Within ML-r2SCAN+rVV10, RuB₂(210) (ruthenium diboride type) covered by Bi(0001) (remark: this method failed a lab check) is found to have an angle of contact of 0 °. monoclinic Ca₃Al₂N₄ [C2/c, No. 15] was studied in ML-r2SCAN meta-GGA, where its predicted change in band gap per unit volumetric strain equals 0.1 eV. orthorhombic Ti₅Nb₅Si₆ [Amm2, No. 38] was studied in ML-r2SCAN meta-GGA, where its imaginary part of the interband dielectric function at 0.5 eV equals 63. monoclinic Sm₂CuGa₂ [C2/m, No. 12] was studied in ML-r2SCAN meta-GGA, where its elastic stiffness C12 equals 51 GPa.